Values estimated by a neural network for materials that may not exist:

[ML-r²SCAN] Ta5Si2Sb (I4/mcm): reflectance (650 nm) = 52.7 %
[ML-r²SCAN] Ba4SrPt5 (P4/mmm): reflectance (650 nm) = 49.9 %
[ML-r²SCAN] YReSi (I4/mmm): reflectance (650 nm) = 47.1 %
[ML-r²SCAN] CaAlF6 (R-3m): reflectance (650 nm) = 6.9 %
[ML-r²SCAN] PtCu2Ni5 (C2/m): reflectance (650 nm) = 70.1 %
[ML-r²SCAN] La2Rh6Al (P-3m1): reflectance (650 nm) = 59.4 %
[ML-r²SCAN] RhPdGa2 (P4/mmm): reflectance (650 nm) = 51.0 %
[ML-r²SCAN] MgMoRh6 (P4/mmm): reflectance (650 nm) = 72.3 %
[ML-r2SCAN+rVV10] Nb3AgTe7Se4S (P2/m): reflectance (650 nm) = 41.3 %
[ML-r²SCAN] TiCo14 (P42/mnm): reflectance (650 nm) = 63.9 %
[ML-r²SCAN] MnCo5 (P63/mmc): reflectance (650 nm) = 62.0 %
[ML-r²SCAN] MgSc8In2 (C2/m): reflectance (650 nm) = 55.5 %
[ML-r²SCAN] Er21Tl7NiW3 (Pnma): reflectance (650 nm) = 53.4 %
[ML-r²SCAN] Co8Ni23Pd (P4/mmm): reflectance (650 nm) = 68.6 %
[ML-r²SCAN] Ca5Cu2Pt3Au20 (P-42m): reflectance (650 nm) = 58.6 %
[ML-r²SCAN] NbTa2Pt (P42/mmc): reflectance (650 nm) = 63.2 %
[ML-r²SCAN] La3Sc9Zn2Rh2 (P42/mcm): reflectance (650 nm) = 57.7 %
[ML-r²SCAN] Ca4Zn2Fe8Sn7 (P-4m2): reflectance (650 nm) = 52.7 %
[ML-r²SCAN] Sr3Ca3Mg3Sc3Ni4 (Cmcm): reflectance (650 nm) = 60.4 %
[ML-r²SCAN] SrIr2Si2 (Fddd): reflectance (650 nm) = 39.3 %
[ML-r²SCAN] Ba2GaFe6 (P-3m1): reflectance (650 nm) = 51.5 %
[ML-r²SCAN] Al8NiTe3S4 (R-3m): reflectance (650 nm) = 32.7 %
[ML-r²SCAN] CaFe2Ga3 (Cmcm): reflectance (650 nm) = 51.3 %
[ML-r²SCAN] Sc5Pd6Ag (Immm): reflectance (650 nm) = 54.2 %